Surrogate-model predictions

crystal, method, remark, work of separation [J/m^2]
Cmcm TaB(010) on Pm-3m ZrRu(110), surrogate r2SCAN+rVV10, -, 5.03
R32 Ni3Se2(01-12) on Pmmm KAuO2(011), surrogate r2SCAN+rVV10, this method failed a lab check: work of separation, 0.34
C2/m Ga4GeO8(20-1) on C2/c MgGeO3(110), surrogate r2SCAN+rVV10, -, 0.74
P4/mmm FePt(101) on P63mc GaN(10-10), surrogate r2SCAN+rVV10, this method failed a lab check: work of separation, 1.87
F-43m GaAs(111)A on R-3m RbSmS2(0001), surrogate r2SCAN+rVV10, -, 0.28
P6/mmm MgB2(10-11) on P63/mmc SrAgP(10-12), surrogate r2SCAN+rVV10, this method failed a lab check: work of separation, 1.42
tetragonal YB4(110) grown on orthorhombic Ru5Si3(010), surrogate r2SCAN+rVV10, -, 4.07
Fm-3m GeTe(111) on P-62m CaAgAs(10-10), surrogate r2SCAN+rVV10, -, 1.23
CsCl-type TiRe(100) grown on orthorhombic InBr(010), surrogate r2SCAN+rVV10, this method failed a lab check: work of separation, 1.63
Zr(0001)/Sr-terminated SrHfO3(101), surrogate r2SCAN+rVV10, this method failed a lab check: a work of adhesion's change between two substrates, 1.58
CaCu5-type YCo5(0001) grown on rhombohedral CaCO3(0001), surrogate r2SCAN+rVV10, this method failed a lab check: work of separation, 0.97
palmierite-type Ba3V2O8(0001) grown on cubic BaSnO3(100), surrogate r2SCAN+rVV10, -, 0.84
CoAl(110)/Sr2TiO4(001), surrogate r2SCAN+rVV10, this method failed a lab check: a work of adhesion's change between two substrates, 0.94
rock-salt NbN(100) grown on hexagonal VB2(10-12), surrogate r2SCAN+rVV10, -, 4.41
ζ-Fe2N-type W2C(111) grown on hexagonal NbN(10-11), surrogate r2SCAN+rVV10, -, 4.39
cubic LaRu2(100) grown on rhombohedral As(0001), surrogate r2SCAN+rVV10, -, 1.88
I-42d CuAlSe2(101) on R3m GeTe(11-20), surrogate r2SCAN+rVV10, -, 0.62
hexagonal Ti3Se4(10-10) grown on D8m W5Si3(101), surrogate r2SCAN+rVV10, -, 2.53
cubic InP(110) grown on rhombohedral NaInSe2(11-20), surrogate r2SCAN+rVV10, -, 0.95
hexagonal TaS2(0001) grown on tetragonal YB4(110), surrogate r2SCAN+rVV10, -, 1.92
face-centered cubic Pt(100) grown on tetragonal ZnF2(101), surrogate r2SCAN+rVV10, this method failed a lab check: work of separation, 0.75
P-31c Ti3O(10-11) on P63/mmc V2AlC(0001), surrogate r2SCAN+rVV10, -, 4.23
cubic Laves phase YRh2(110) grown on B3 AlSb(110), surrogate r2SCAN+rVV10, this method failed a lab check: work of separation, 2.62
orthorhombic AuSn4(010) grown on rhombohedral MoS2(0001), surrogate r2SCAN+rVV10, this method failed a lab check: work of separation, 0.34